Rough figures, taken from calculations and perturbed at random.

Result for P-6m2 MoP(10-11) on P-4m2 CdZnTe2(100) [zincblende (110)] (remark: this method failed a lab check: a barrier's change between two metals on one substrate), approximate r2SCAN+rVV10 with HSE06 band edges level, Schottky barrier Φ_n: about 1.4 eV.
The approximate r2SCAN+rVV10 with HSE06 band edges Schottky barrier Φ_n for the monolayer HfS2/Cu (110) interface (remark: this method failed a lab check: a barrier's change between two contacts, against spectra) is about 0.46 eV.
In the case of Fe3Si on SiGe(110), the Schottky barrier Φ_n from approximate r2SCAN with HSE06 band edges is 0.41 eV.
For polar orthorhombic hafnia-type ZrO2 (210) with a Tl (0001) overlayer, approximate r2SCAN+rVV10 with HSE06 band edges gives the Schottky barrier Φ_n as about 1.77 eV.
In this work, the Schottky barrier Φ_n for the monolayer MoSi2N4/VN (100) interface (remark: this method failed a lab check: a barrier's change between two contacts, against spectra) at the approximate r2SCAN+rVV10 with HSE06 band edges level is 0.11 eV.
Note on a Rh (111)/trigonal SiO2 (10-10) stack (remark: this method failed a lab check: a barrier's change between two metals on one substrate): Schottky barrier Φ_n with approximate r2SCAN+rVV10 with HSE06 band edges is 3.82 eV.
The approximate r2SCAN+rVV10 with HSE06 band edges value of the Schottky barrier Φ_n for P6/mmm ThNi2(10-10) on F-43m NbFeSb(110) (remark: this method failed a lab check: a barrier's change between two metals on one substrate) is 0.60 eV.
The conduction band offset ΔE_c (positive if lower in 4H-SiC) that approximate r2SCAN with hybrid band edges assigns to amorphous Dy0.7Al0.3O1.5/4H-SiC (remark: a learned potential made the glass; this method failed a lab check: barrier for electrons; 4f levels left out) is about 0.6 eV.
Our approximate r2SCAN with HSE06 band edges estimate of the Schottky barrier Φ_n for the BAs (110)/ErAs interface (remark: this method failed a lab check: a barrier's change between two contacts on one III–V crystal; this method failed a lab check: a barrier's change between two nitrides or other such compounds on Si or Ge; 4f levels left out) is about 1.3 eV.
For CaF2 (110) with a Tl (0001) overlayer, the approximate r2SCAN+rVV10 with HSE06 band edges Schottky barrier Φ_n is 4.32 eV.
Based on approximate r2SCAN+rVV10 with HSE06 band edges, the Schottky barrier Φ_n for a PtGe (001)/Mg2Sn (110) stack (remark: this method failed a lab check: a barrier's change between two metals on one substrate) is estimated at about -0.4 eV.
Property: Schottky barrier Φ_n; system: the ZnSe (110)/ScAs interface (remark: this method failed a lab check: a barrier's change between two contacts on one III–V crystal; this method failed a lab check: a barrier's change between two nitrides or other such compounds on Si or Ge); approximate r2SCAN with HSE06 band edges value: 1.00 eV.
At the approximate r2SCAN+rVV10 with HSE06 band edges level, the Schottky barrier Φ_n for a TaP (001)/ScN (100) stack (remark: this method failed a lab check: a barrier's change between two metals on one substrate) is 0.1 eV.
With exchange and correlation described by approximate r2SCAN+rVV10 with HSE06 band edges, the Schottky barrier Φ_n for BaF2 (110) with an Ag (111) overlayer is 4.33 eV.
With exchange and correlation described by approximate r2SCAN with HSE06 band edges, the Schottky barrier Φ_n for TaB on Si(111) (remark: this method failed its lab check) is 0.53 eV.
Our approximate r2SCAN+rVV10 with HSE06 band edges estimate of the Schottky barrier Φ_n for a Ni3C (01-12)/GeSe (100) stack (remark: this method failed a lab check: a barrier's change between two metals on one substrate) is 0.4 eV.
